Estimates for ideal, clean interfaces

| Formula | Theory | Remark | Work of separation [J/m²] |
|---|---|---|---|
| CuSe2 (101) [Pnnm] deposited on TiAlN2 (001) [P4/mmm] [rock salt (100)] | estimated r²SCAN+rVV10 | - | 1.97 |
| NiMnSb (111) [F-43m] deposited on ZrO2 (110) [Fm-3m] | estimated r²SCAN+rVV10 | this method failed a lab check: work of separation | 2.13 |
| Zn(0001) on MoC(10−10) (tungsten carbide structure) | estimated r²SCAN+rVV10 | this method has passed no lab check, and failed one on pairs that react | 2.01 |
| Er (0001) [P6_3/mmc] deposited on Ti2O (10-10) [P-3m1] | estimated r²SCAN+rVV10 | - | 3.4 |